Surrogate-model predictions

monoclinic HfO2, Lu on Hf's site next to N on O's site by ML-predicted HSE06 (remark: shallow levels aren't counted) → transition level above valence band (+1/-2) 2.08 eV
Al2O3 in R-3c, Ge(i) in the +2 charge state, corundum by estimated r2SCAN → migration barrier 2.52 eV
SiC in P63mc, interstitially diffusing Hf with charge +2, 4H by surrogate HSE06 → activation energy for migration 2.41 eV